Compound & Symmetry & Case & Theory & Remark & Result \\
\hline
Si$_5$O$_4$Se$_6$ & I$\bar{4}$ & vacant oxygen site & ML-r2SCAN with HSE06 band edges & further charges may be stable & (+1/0) level relative to the valence band maximum 0.35 eV \\
Cr$_2$HgSe$_4$ & I4/mmm & - & ML-r2SCAN, quasi-harmonic to first order & - & r2SCAN-calculated average linear thermal expansivity at T = 300 K 10.7 ppm/°C \\
Y5Ru2Sn & I4/mcm & - & ML-r²SCAN & - & plasma frequency ω$_p$ 2.30 eV \\
SrSe$_2$ & C2/c & antimony-for-selenium substitution & ML-r2SCAN+rVV10 with HSE06 band edges & further charges may be stable & (+1/0) level relative to the valence band maximum 0.38 eV \\
Ir$_3$CuFe$_6$Sc$_5$Ba$_5$ & Cmmm & - & ML-r²SCAN & - & bulk modulus K 38.3 GPa \\
Ir$_4$La$_7$Ca & C222$_1$ & - & ML-r2SCAN+rVV10 & - & estimated band gap 0.00 eV \\
C$_{15}$H$_{18}$I$_2$O$_3$ & P$\bar{1}$ & - & ML-HSE & - & estimated band gap 3.96 eV \\
ErIrBe4 & F-43m & - & ML-r2SCANh & - & ΔE$_f$ -0.53 eV per atom \\
AlSb$_3$Te$_6$ & Cm & - & ML-r2SCAN and r2SCAN+rVV10 & - & ε$_∞$ 22.6 \\
Ni host with Au solute at T = 650 K & - & - & ML-r²SCAN & - & ΔG$_{seg}$ at grain boundaries -0.61 eV \\
Mo$_3$O$_8$F$_2$(001) surface & P1 & - & ML-r²SCAN & - & γ$_{surf}$ 0.16 J m⁻² \\
NiO$_2$ & P$\bar{3}$m1 & - & ML-HSE & - & ε$_∞$ 9.0 \\
Pt host with Ba solute at T = 800 K & - & - & ML-r²SCAN & - & ΔG$_{seg}$ at grain boundaries -1.92 eV \\
non-crystalline Si$_{0.53}$Mg$_{0.43}$B$_{0.04}$O$_{1.55}$ & - & - & ML-r2SCAN+rVV10 & a learned potential made the glass & elastic modulus 88 GPa \\
amorphous Al51Si37Ti12 oxide & - & - & ML-r²SCAN & a learned potential made the glass & estimated bandgap energy with band tails included 3.13 eV \\
NbTiGe & P4/nmm & - & ML-r2SCAN+rVV10 & - & plasma frequency ω$_p$ 3.91 eV \\
InCaSi & P3m1 & - & ML-r²SCAN & - & modulus of rigidity 30.4 GPa \\
TlLi$_2$PS$_4$ & C2/c & - & ML-r²SCAN & - & modulus of rigidity 10.9 GPa \\
W(110)–LaPO$_4$(001) (monazite type) interface & - & - & ML-r2SCAN+rVV10 with HSE06 band edges & - & Schottky barrier to the conduction band 2.98 eV \\
monolayer MoSe2 on MoSi2(110) & - & - & ML-r2SCAN+rVV10 & - & W$_{ad}$ (unrelaxed) 0.78 J m⁻² \\
MnLaPO & P4/nmm & - & ML-r²SCAN & - & bulk modulus K 77 GPa \\
Co$_{14}$Hf$_3$NO$_7$ & Cm & - & ML-r²SCAN & - & bulk modulus K 178 GPa \\
Y$_3$Cr electrode on amorphous SiO$_2$ & - & - & ML-r²SCAN & a learned potential made the glass; this method failed a lab check & effective gate work function φ$_m$,eff 3.22 eV \\
Hg$_2$Ir$_2$Ba & I4/mmm & - & ML-r²SCAN & without LO-TO splitting & highest Γ-point phonon frequency 176 cm⁻¹ \\
Co5SiP2 & P1 & (110) surface & ML-r2SCAN+rVV10 & - & vacuum work function 4.94 eV \\
Sr2Ge2Si & P42/mcm & (111) surface & ML-r²SCAN & - & vacuum work function 3.15 eV \\
FeGeS(010) surface & Pmn2$_1$ & - & ML-r2SCAN+rVV10 & - & valence band maximum below the vacuum level 5.00 eV \\
WCu$_2$S$_4$ & I$\bar{4}$2m & magnesium-for-copper substitution & ML-HSE & further charges may be stable & (+1/0) level relative to the valence band maximum 1.48 eV \\
InAsSb (6.25% Sb)/Al$_{0.75}$Ga$_{0.25}$As$_{0.0625}$Sb$_{0.9375}$ heterostructure (substrate: InAs(001)) & - & - & ML-HSE06 with spin–orbit coupling & this method failed a lab check & conduction-band edge of Al$_{0.75}$Ga$_{0.25}$As$_{0.0625}$Sb$_{0.9375}$ above that of InAs$_{0.9375}$Sb$_{0.0625}$ 1.38 eV \\
Zn$_7$Ni$_5$Sc(101) surface & Imm2 & - & ML-r²SCAN & - & γ$_{surf}$ 1.60 J m⁻² \\
film of amorphous P$_{0.8}$Nb$_{0.2}$O$_{2.5}$ on GaN & - & - & ML-r2SCAN with hybrid band edges & a learned potential made the glass; this method failed a lab check & conduction band discontinuity (P$_{0.8}$Nb$_{0.2}$O$_{2.5}$ minus GaN) 2.71 eV \\
La$_6$As$_5$F & C2/m & - & ML-r2SCAN+rVV10 & - & plasma frequency ω$_p$ 3.13 eV \\